Output of a DFT surrogate for possibly hypothetical materials:

Calculations on amorphous Sb68Al32 oxynitride with 20% N with ML-DFT (r2SCAN) (remark: a learned potential made the glass) yield an estimated electronic gap counting tail states of 2.27 eV.

With ML-hybrid DFT (HSE06), we obtain for melt-quenched amorphous SiLaON (31.5 at.% Si, 6.9 at.% La, 38.2 at.% O and 23.4 at.% N) (remark: a learned potential made the glass) an estimated electronic gap counting tail states of 4.40 eV.

Calculations on melt-quenched amorphous Te-Se (47 at.% Se, balance Te) with ML-r²SCAN+D3 (remark: a learned potential made the glass) yield an estimated electronic gap not counting tail states of 0.98 eV.

With ML-DFT (r2SCAN), we obtain for melt-quenched amorphous aluminum silicon yttrium oxide (Si/(Al+Si+Y) = 0.27, Y/(Al+Si+Y) = 0.21) (remark: a learned potential made the glass) an estimated electronic gap counting tail states of 4.46 eV.